Estimates, from a fitted model

Columns: ML-estimated band-gap energy [eV]; ML-estimated ΔH_f [eV/at.]; ML-estimated volume per atom [Å³]; ML-estimated thermal conductivity k [W/(m K)]
AgPrAs2S6, 1.82, -0.72, 22, 0.68
Sr4FeTe5, 1.49, -1.5, 34, 1.24
CsSmGeTe4 [P212121], 1.10, -1.0, 38, 0.54
HgBa1.9Sr0.1CuO4.07, 1.51, -1.9, 17.8, 1.82
Pb0.94Tl0.06Se, 0.22, -0.49, 29, 1.24
Eu2SmAlSe5, 1.86, -1.9, 27, 0.93
Ge0.99Ga0.01, 0.72, 0.00, 23, 17.3
Cl2.9I0.1P, 4.37, -0.77, 29, 1.02
FeBiCl6 [P21/c], 2.10, -1.0, 27, 0.91
Ga0.4In1.6AgSbTe2, 0.61, -0.26, 32, 0.88
GdY2S4Cl, 2.40, -2.4, 22, 1.25
P0.99Mn0.01PbSe3, 1.81, -0.35, 26, 0.82
CsYS2O6, 5.83, -2.3, 17.2, 1.67
La2MnHgO6, 1.71, -2.6, 13.2, 1.69
Nd3Fe2Sb4Te2S3, 0.34, -1.1, 24, 1.07
TiSn0.98Ge0.02O3, 1.84, -2.5, 15.5, 5.7
Ag2GaAl0.96In0.04Te4 [I-4], 1.68, -0.38, 30, 1.04
HfSrP2O8, 6.45, -3.2, 13.4, 2.88
GaP0.75Sb0.25, 1.76, -0.42, 22, 15.0
Na1.96Li0.04WO4, 5.01, -2.3, 13.7, 2.70
Mn2In3AgAs2Se4, 1.16, -0.50, 26, 1.52
MnZnN2, 1.25, -0.33, 11.1, 13.5
RuSe3O5, 1.77, -0.77, 15.1, 3.75
ZnCdGeS4 [Ama2], 3.05, -0.72, 22, 1.89
Sr2CuSe3, 1.51, -1.6, 26, 1.30
Al0.64Fe0.0184Ga0.2116In0.13N, 3.53, -1.2, 11.2, 12.4
Cd3SeO2, 1.52, -1.1, 18.7, 3.97
FeCu0.92Ag0.08Se2 [P-42c], 0.19, -0.36, 21, 5.6
Ba0.9Ge0.1Fe2Se3, 0.38, -1.0, 25, 1.47
Sr3F3BiSe3, 1.44, -2.6, 23, 1.12
RbLaSSe, 3.46, -2.1, 32, 2.00
Ge0.91Sn0.09, 0.49, 0.00, 24, 7.0